Neural-network predictions for known or invented materials (not simulated directly):

[ML-DFT-r2SCAN] Mo₁₅HfC₈ in P1: predicted band gap = 0.00 eV
[ML-r²SCAN+rVV10 with HSE06 band edges] Rb₂PtCl₆ (111) [Fm3̄m] on top of PbS (111) [Fm3̄m]: valence offset (film less substrate) = -2.60 eV
[ML-DFT-r2SCAN] Ir₃Cr in P6₃/mmc, (0001) facet: work function = 5.32 eV
[ML-DFT-r2SCAN] InAu₃La₂ in Pmm2: plasma frequency = 3.92 eV
[an ML model of the study of adsorption in HSE06 (starting from r²SCAN's structures)] IrMnSi₂ in Pmc2₁, (110) facet: adsorption energy of H by HSE06 = -0.58 eV
[ML-r²SCAN with HSE06 band edges] BiScO4 in Cmmm, Mg on Sc's site (remark: further charges may be stable): transition level above valence band (0/-1) = 0.64 eV
[ML-r²SCAN+rVV10] boric acid in P1̄, (101) facet: surface energy = 0.27 J/m2
[ML-r²SCAN+rVV10] amorphous Ge11Ga57Se17Te15 (remark: a learned potential made the glass): Young's modulus = 57 GPa
[ML-DFT-r2SCAN] Mg₄AsS₅ in Pmm2: shear modulus = 27.3 GPa
[ML-r²SCAN+U] BiAsO3 in P21/m, neutral As vacancy, As-rich: formation energy = 4.45 eV
[ML-r²SCAN+rVV10] 38.9In₂O₃–61.1BaO glass (mol%) (remark: a learned potential made the glass): density = 6.08 g/cm³
[ML-DFT-HSE06] KAlTe2 in I-42d: electronic permittivity = 5.15
[ML-DFT-r2SCAN] Cs₂ZrI₆O₁₈ in R3̄: electronic permittivity = 3.70
[ML-DFT-HSE06] Zn4P6ON12 in I-43m: electronic permittivity = 4.04
[ML-DFT-r2SCAN] AlGa₂B₃ in P2₁/m: plasma frequency = 5.74 eV
[ML-DFT-r2SCAN] Ga₂Pd₅Ca in Immm, Ga–Pd antisite pair, charge: 0: energy to exchange two nearby atoms = 1.25 eV
[ML-HSE06 with spin–orbit coupling] In0.0625Ga0.9375As0.0625Sb0.9375/Bi0.75Al0.25As on GaSb(001) (remark: this method failed a lab check): electron barrier from the first layer into the second = -0.42 eV
[ML-r²SCAN+U] TaFeLaNaO₆ in P2₁, neutral missing lanthanum atom (v_La), La-rich chemical potentials: formation energy = 12.70 eV
[ML-DFT-r2SCAN] 63.4B₂O₃–15.2Lu₂O₃–21.4SiO₂ glass (mol%) (remark: a learned potential made the glass): static dielectric constant = 5.56
[ML-r²SCAN+rVV10] Si₀.₆₉Y₀.₂₇B₀.₀₄O₀.₆₃₄N₀.₈₀₇ glass (remark: a learned potential made the glass): formation energy = -2.09 eV/atom
[ML-DFT-r2SCAN] CoFeTaTiAs₂ in Pmm2: electronic permittivity by r2SCAN = 19.3
[ML-DFT-r2SCAN] TiTa on a-HfO₂, interfacial oxygen 4.5 nm⁻² (remark: a learned potential made the glass; this method failed a lab check): effective work function = 3.73 eV
[ML-DFT-r2SCAN] PdGe23N32 in R-3m, (11-20) surface: ionization potential = 5.51 eV
[ML-DFT-PBEsol] SrMgO in Pnma: predicted band gap = 0.00 eV